Estimates for ideal, clean interfaces

Formula; Functional; Ideal work of separation (W_sep) [J/m²]
Pnma PtGe(011) on Fm-3m Co2FeGa(111); estimated r2SCAN+rVV10; 3.3
film of monoclinic zinc tungstate (010) on monoclinic lanthanum vanadate (010); estimated r2SCAN+rVV10; 0.6